Machine-learning estimates, not calculations

compound  symmetry  system  theory  remark  (3+/2+) thermodynamic transition level above the valence band edge [eV]
alpha-Al2O3  R-3c  Si on Al's site next to Ta on Al's site  surrogate HSE06 hybrid DFT  shallow levels aren't counted  4.23